crystal, space group, system, functional, remark, result
orthorhombic Fe8NiGe (131), "Cmmm, no. 65", -, ML-r2SCAN, -, E_surf 2.19 J/m²
Sc4Ag2InGa, R-3m, -, ML-PBEsol, -, K_0 86 GPa
triclinic GdCuW2O8, "P-1, no. 2", -, ML-r2SCAN, -, ε_∞ 5.12
cubic CoNi3Ga4, "Im-3m, no. 229", -, ML-r2SCAN, -, plasma energy 5.87 eV
orthorhombic yttrium orthoaluminate, -, vacant O site (Va(O)), ML-DD-RSH-CAM, further charges may be stable, transition level ε(0/−1) measured from the VBM 7.60 eV
Zn(10-10)/1L-PtTe2 contact, -, -, ML-r²SCAN+rVV10, -, rigid work of separation 0.53 J/m²
S24Sb17Si4Te55 glass, -, -, an ML model of a learned potential, -, dens. 5.07 g/cm3
RuAl(110) on a Ta2C(01−12) substrate, -, -, ML-r²SCAN+rVV10, this method failed a lab check, work of separation 3.95 J/m²
orthorhombic Ho2CaGeO6, "Pca2_1, no. 29", -, ML-HSE06, without LO-TO splitting, highest Γ-point phonon frequency 782 1/cm
Nb3Ga on β-Ga2O3(100), -, -, ML-r²SCAN with HSE06 band edges, this method failed a lab check, n-type barrier height 0.32 eV
amorphous La57Sb43 oxide, -, -, an ML model of a learned potential, -, dens. 5.43 g/cm3
orthorhombic Rb3LuV2O8, "Cmcm, no. 63", -, ML-r2SCAN, -, hole effective mass m_h* 5.2 m0